PbO in #129, Tl on the Pb site, in the growth that favours it most | ML-r2SCAN+rVV10 with HSE06 band edges (remark: further charges may be stable) | formation energy with Fermi level in mid gap: 0.1 eV
MgZn7Se8 in #5, Cu on the Zn site, in the growth that favours it most | ML-r2SCAN+rVV10 with HSE06 band edges (remark: further charges may be stable) | formation energy with Fermi level in mid gap: 0.2 eV
Na2NHSO3 in #56, Cl on the O site, in the growth that favours it most | ML-r2SCAN with HSE06 band edges (remark: further charges may be stable) | formation energy with Fermi level in mid gap: 2.6 eV
La3Cu3Bi4 in #220, Al on the Bi site, in the growth that favours it most | ML-r2SCAN+rVV10 with HSE06 band edges (remark: further charges may be stable) | formation energy with Fermi level in mid gap: 1.8 eV
Ca5MgTe6 in #12, Rb on the Ca site, in the growth that favours it most | ML-r2SCAN+rVV10 with HSE06 band edges (remark: further charges may be stable) | formation energy with Fermi level in mid gap: 0.3 eV
Mg2ZrO4 in #91, Au on the Mg site, in the growth that favours it most | ML-r2SCAN with HSE06 band edges (remark: further charges may be stable) | formation energy with Fermi level in mid gap: 2.1 eV
Cu3PS4 in #31, H at an interstitial site | an ML model of the study of a defect (r2SCAN, against HSE06's band edges) (remark: further charges may be stable) | defect's formation energy in mid-gap, under the growth that favours it: 1.9 eV
SrZnO2 in #62, Li on the Zn site, in the growth that favours it most | ML-r2SCAN with HSE06 band edges (remark: further charges may be stable) | formation energy with Fermi level in mid gap: -0.2 eV
Ca4GeP4 in #137, Ge-on-Ca antisite, in the growth that favours it most | ML-r2SCAN with HSE06 band edges (remark: further charges may be stable) | formation energy with Fermi level in mid gap: 1.5 eV
CuAlSe2 in #115, Ta on the Al site, in the growth that favours it most | ML-r2SCAN with HSE06 band edges (remark: further charges may be stable) | formation energy with Fermi level in mid gap: 1.9 eV
Ca2Ge2Pb4W3O19 in #2, vacancy on the W sublattice, in the growth that favours it most | ML-r2SCAN with HSE06 band edges (remark: further charges may be stable) | formation energy with Fermi level in mid gap: 3.7 eV
CsLiTe in #129, vacancy on the Cs sublattice, in the growth that favours it most | ML-r2SCAN+rVV10 with HSE06 band edges (remark: further charges may be stable) | formation energy with Fermi level in mid gap: 0.0 eV